Estimates for ideal, clean interfaces

Im-3m Fe(111) on Pm-3m TiIr3(111)
functional: ML-predicted r2SCAN+rVV10
work of separation: 4.1 J/m²

ZnIn$_2$Te$_4$(100) covered by MgF$_2$(110)
functional: ML-predicted r2SCAN+rVV10
work of separation: 0.2 J/m²

PrMg(111) covered by β-W(110)
functional: ML-predicted r2SCAN+rVV10
work of separation: 3.4 J/m²

KH(100) covered by Hf$_5$Ge$_3$(10$\bar{1}$0)
functional: ML-predicted r2SCAN+rVV10
remark: this method failed a lab check: work of separation
work of separation: 1.1 J/m²

GaGeTe(0001) covered by RbYS$_2$(0001)
functional: ML-predicted r2SCAN+rVV10
work of separation: 0.2 J/m²

tetragonal YSi$_2$(103) covered by As(0001)
functional: ML-predicted r2SCAN+rVV10
work of separation: 0.7 J/m²

TaBO$_4$(100) covered by TiSb$_2$(112)
functional: ML-predicted r2SCAN+rVV10
remark: this method failed a lab check: work of separation
work of separation: 1.5 J/m²

Fm-3m Pt(111) on Pm-3m YbIn(100)
functional: ML-predicted r2SCAN+rVV10
work of separation: 3.7 J/m²